formula, space group, theory, shear modulus [GPa]
Be3Y2Si5, "I4/m, #87", ML-r²SCAN, 48.0
CsSrLi3Y2S6, P-1, ML-r²SCAN, 28.5
Ir6MgSi4, "P-6m2, #187", ML-r²SCAN, 97
Er7Cu7Ge2Pd13, P-6m2, ML-GGA-PBEsol, 47.9
natroxalate (Na2C2O4), -, ML-r²SCAN, 19.9
ZnCu2O3, "Pmmn, #59", ML-r²SCAN, 44.7
Nb3CuSe6, "P63/mcm, #193", ML-r²SCAN, 33.4
Ru2In2Sr4NO14, "P21/c, #14", ML-r²SCAN, 62